# Learned estimates of DFT results for known or invented materials (not first-principles results)

At the ML-r2SCAN meta-GGA level, a-WZrSi (atomic ratio W:Zr:Si = 46:35:19) (remark: a learned potential made the glass) shows a gravimetric density of 11.25 g cm⁻³.